{"formula": "4H-SiC(000-1) covered by Pd2Ga", "xc": "ML-r2SCAN with HSE06 band edges", "remark": "this method failed a lab check", "n-type SBH [eV]": 1.2}
{"formula": "ZnSe(110) covered by Au2Pb", "xc": "ML-r2SCAN with HSE06 band edges", "remark": "this method failed a lab check", "n-type SBH [eV]": 1.1}